## Ibam V6Si5(011) on P63mc AlN(10-10)
ML-r2SCAN+rVV10 with HSE06 band edges results
remark: this method failed a lab check
barrier height Φ<sub>Bn</sub>: 2.5 eV

## Cr<sub>2</sub>AlC(0001) [P6<sub>3</sub>/mmc] on a RbO(001) [Immm] substrate
ML-r2SCAN+rVV10 with HSE06 band edges results
remark: this method failed a lab check
barrier height Φ<sub>Bn</sub>: 2.6 eV

## P6/mmm LaZn5(10-10) on Pm-3m BaSnO3(100)
ML-r2SCAN+rVV10 with HSE06 band edges results
remark: this method failed a lab check
barrier height Φ<sub>Bn</sub>: -0.7 eV

## Ho(0001) [P6<sub>3</sub>/mmc] on a MgO(100) [Fm-3m] substrate
ML-r2SCAN+rVV10 with HSE06 band edges results
remark: this method failed a lab check; 4f levels left out
barrier height Φ<sub>Bn</sub>: 1.8 eV

## NiSi(001) [Pnma] on a Ba<sub>4</sub>As<sub>2</sub>O(001) [I4/mmm] substrate
ML-r2SCAN+rVV10 with HSE06 band edges results
remark: this method failed a lab check
barrier height Φ<sub>Bn</sub>: 0.2 eV

## PtCoO<sub>2</sub>(01-12) [R-3m] on a Ca<sub>3</sub>GeO(121) [Imma] substrate
ML-r2SCAN+rVV10 with HSE06 band edges results
remark: this method failed a lab check
barrier height Φ<sub>Bn</sub>: 1.0 eV

## P63/mmc Ti(10-10) on F-43m GaP(110)
ML-r2SCAN+rVV10 with HSE06 band edges results
remark: this method failed a lab check
barrier height Φ<sub>Bn</sub>: 1.2 eV

## MoP(10-10) [P-6m2] on a SnWO<sub>4</sub>(010) [Pnna] substrate
ML-r2SCAN+rVV10 with HSE06 band edges results
remark: this method failed a lab check
barrier height Φ<sub>Bn</sub>: 0.6 eV

## Pm-3m LaSn3(110) on R-3m NaInSe2(11-20), fit 2
ML-r2SCAN+rVV10 with HSE06 band edges results
remark: this method failed a lab check
barrier height Φ<sub>Bn</sub>: 0.0 eV

## Pm-3m TaIr3(100) on R-3c GaF3(11-20), fit 3
ML-r2SCAN+rVV10 with HSE06 band edges results
remark: this method failed a lab check
barrier height Φ<sub>Bn</sub>: 1.8 eV

## InTe(110) [Fm-3m] on a Ge<sub>2</sub>Sb<sub>2</sub>Te<sub>5</sub>(0001) [P-3m1] substrate
ML-r2SCAN+rVV10 with HSE06 band edges results
remark: this method failed a lab check
barrier height Φ<sub>Bn</sub>: 0.1 eV

## Co(10-11) [P6<sub>3</sub>/mmc] on a CuGaTe<sub>2</sub>(110) [I-42d] substrate
ML-r2SCAN+rVV10 with HSE06 band edges results
remark: this method failed a lab check
barrier height Φ<sub>Bn</sub>: 0.6 eV

## FePt(001) [P4/mmm] on a Cu<sub>3</sub>NbS<sub>4</sub>(100) [P-43m] substrate
ML-r2SCAN+rVV10 with HSE06 band edges results
remark: this method failed a lab check
barrier height Φ<sub>Bn</sub>: 0.9 eV

## Nb(110) [Im-3m] on a SrSnO<sub>3</sub>(010) [Pnma] substrate
ML-r2SCAN+rVV10 with HSE06 band edges results
remark: this method failed a lab check
barrier height Φ<sub>Bn</sub>: 0.0 eV

## AlB<sub>2</sub>(0001) [P6/mmm] on a LiF(100) [Fm-3m] substrate
ML-r2SCAN+rVV10 with HSE06 band edges results
remark: this method failed a lab check
barrier height Φ<sub>Bn</sub>: 5.6 eV

## CrB<sub>4</sub>(001) [Pnnm] on a Bi<sub>2</sub>Se<sub>3</sub>(0001) [R-3m] substrate
ML-r2SCAN+rVV10 with HSE06 band edges results
remark: this method failed a lab check
barrier height Φ<sub>Bn</sub>: -0.8 eV